Surrogate-model predictions

formula  space group  case  functional  remark  result
α-quartz silicon(IV) oxide  P3221  H_i-Li_i pair  ML-HSE06  shallow levels aren't counted  E_CBM - E(2+/0) 4.19 eV
monoclinic hafnium dioxide  P21/c  B_Hf-Ni_i pair  ML-estimated HSE06  shallow levels aren't counted  donor ionization energy (+/0) 3.13 eV